Rough figures, taken from calculations and perturbed at random.

For Sn in place of Al or Ga at the interface of AlAs on GaAs(001) (1.56×10¹⁴ per cm²), the ΔE for solute transfer (bulk GaAs → bulk AlAs) expected from approximate HSE06 is 0.04 eV.
Using approximate HSE06, we find that the ΔE for solute transfer (bulk GaAs → bulk Al0.25Ga0.75As) for Sb in place of As at the interface of Al0.25Ga0.75As on GaAs(001) (1.56×10¹⁴ per cm²) is about 0.1 eV.
The approximate HSE06 data give the partitioning energy (bulk Ge minus bulk Si) for carbon occupying Ge or Si lattice sites at the interface of germanium on (111)-oriented silicon (1.95×10¹⁴ per cm²) as about 0.17 eV.
For tellurium occupying Ge or Si lattice sites at the interface of germanium on (001)-oriented silicon (1.69×10¹⁴ per cm²), the partitioning energy (bulk Ge minus bulk Si) at the approximate HSE06 level of theory is about 0.0 eV.
Q: What is the approximate r²SCAN site energy inside Si0.5Ge0.5 with respect to that inside Si for Ga incorporated on Ge or Si sites at the boundary between the Si0.5Ge0.5 layer and the underlying Si(110) (1.19×10¹⁴ per cm²) (remark: the alloy is an ordered stand-in)? A: -0.30 eV.
The approximate r²SCAN ΔE for solute transfer (bulk GaN → bulk AlN) for the Fe-for-Al or Fe-for-Ga substitution at the heterointerface of AlN on (0001)-oriented GaN (2.85×10¹⁴ per cm²) is about -0.21 eV.
Question: For Zn in place of Al or In at the interface of In0.5Al0.5As on InP(001) (1.43×10¹⁴ per cm²), what is the ΔE for solute transfer (bulk InP → bulk In0.5Al0.5As) in approximate r²SCAN? Answer: 0.0 eV.
[approximate HSE06] The site energy inside Si0.5Ge0.5 with respect to that inside Si for the Si0.5Ge0.5/Si(110) heterojunction with Cu incorporated interstitially at the interface (1.19×10¹⁴ per cm²) (remark: the alloy is an ordered stand-in) is about 0.1 eV.
Property: ΔE for solute transfer (bulk GaAs → bulk In0.25Ga0.75As); system: substitutional C on the As site at the In0.25Ga0.75As/GaAs(001) interface (1.56×10¹⁴ per cm²); approximate r²SCAN value: -0.16 eV.
For Pb in place of Ge or Si at the interface of Si0.75Ge0.25 on Si(110) (1.19×10¹⁴ per cm²) (remark: the alloy is an ordered stand-in), the site energy inside Si0.75Ge0.25 with respect to that inside Si at the approximate HSE06 level of theory is about 0.07 eV.
For the ΔE for solute transfer (bulk InP → bulk In0.5Al0.5As) of the Se-for-As or Se-for-P substitution at the heterointerface of In0.5Al0.5As on (001)-oriented InP (1.43×10¹⁴ per cm²), approximate r²SCAN yields about 0.07 eV.
